- CsRh14Te2 (No. 123), (101) slab: ML-r2SCAN+rVV10 work function Φ 3.96 eV